Approximate values from a learned model for known or invented materials (not first-principles results):

## HfCoSi6 in #123
ML-DFT (r2SCAN) results
interband ε2 (1.5 eV): 33.2

## Sr2Rh4GeSi3 in #115
ML-DFT (r2SCAN) results
resistivity times mean free path along best axis: 11.9 ×10⁻¹⁶ Ω m²

## Li2S in #96, Li_i center, in the growth that favours it most
ML-r2SCAN with HSE06 band edges results
remark: further charges may be stable
formation energy with Fermi level at valence band top (charge +1): -2.27 eV

## Rh7B3 in P63mc
ML-DFT (r2SCAN) results
width of hyperbolic range: 0.000 eV

## EuMnAsH in P4/nmm
ML-DFT (r2SCAN) results
estimated gap slope with log volume: 1.57 eV

## EuTiV12SiSn3O41 in #15
ML-DFT (r2SCAN) results
estimated band gap with spin-orbit coupling: 0.00 eV

## CoCrP2O7 in #2
ML-r2SCAN+U shifted to the HSE06 gap results
onset of direct absorption at 1 per μm: 3.93 eV

## Y8Si4IrPt3 in P4/mmm
ML-DFT (r2SCAN) results
permittivity at 633 nm (ε2): 17.8

## Na3TaSe2S2 in #35
ML-hybrid DFT (HSE06) results
reflectance below the gap: 0.093

## chalcopyrite AgGaTe2
ML-r2SCAN+rVV10 and r2SCAN results
hole polaron binding: 4.9 meV

## Cu3GdF9 in #9
ML-DFT (r2SCAN) results
distance to the next conduction band of its spin: 0.02 eV

## Sr8PdAg2 in C2/m
ML-DFT (r2SCAN) results
unscreened plasma energy of free electrons: 2.25 eV